Compound; Space group; System; Functional; E_form [eV]
Lu2Se2S; R-3m, no. 166; neutral S-site vacancy (VS), sulfur chemical potential at its upper limit; ML-r2SCAN+rVV10; 5.3
Ga3BSb3PN2; C2/m, no. 12; neutral N-site vacancy (VN), nitrogen chemical potential at its upper limit; ML-r2SCAN; 5.7
Sr3Cd3Si4O14; Cm, no. 8; neutral O-site vacancy (VO), oxygen chemical potential at its upper limit; ML-HSE06; 4.5
ZrTi7Ge3N9; P6/mmm, no. 191; neutral N-site vacancy (VN), nitrogen chemical potential at its upper limit; ML-r2SCAN; 1.8
Y6AuP2Se3; C2/m, no. 12; neutral Y-site vacancy (VY), yttrium chemical potential at its upper limit; ML-r2SCAN; 2.5
TlZrTe2; P-3m1, no. 164; neutral Te-site vacancy (VTe), tellurium chemical potential at its upper limit; ML-r2SCAN+rVV10; 3.1
Hf4RhHg; P4/mmm, no. 123; neutral Hg-site vacancy (VHg), mercury chemical potential at its upper limit; ML-r2SCAN+rVV10; 1.9
YSc15In32O72; P3, no. 143; neutral O-site vacancy (VO), oxygen chemical potential at its upper limit; ML-r2SCAN; 4.2
ScCo4Se2; P4_2/mnm, no. 136; neutral Se-site vacancy (VSe), selenium chemical potential at its upper limit; ML-r2SCAN; 2.4
Ce3B2As5; P21/c; neutral Ce vacancy, Ce-rich; ML-r2SCAN; 5.0
Sr3MgTiN4; Pnna, no. 52; neutral N-site vacancy (VN), nitrogen chemical potential at its upper limit; ML-r2SCAN+rVV10; 3.7
CuBe2AlTe4; Pmn2_1, no. 31; neutral Cu-site vacancy (VCu), copper chemical potential at its upper limit; ML-r2SCAN+rVV10; 0.4